Output of a DFT surrogate for real and hypothetical materials:

- Fm3̄m CaO(100)/Pm3̄m PbTiO₃(100): ML-r2SCAN+rVV10 with HSE06 band edges valence band offset (CaO relative to PbTiO₃) -0.53 eV
- F4̄3m Li₂AgSb(110)/I4̄2d CuInS₂(110): ML-r2SCAN+rVV10 with HSE06 band edges valence band offset (Li₂AgSb relative to CuInS₂) 1.36 eV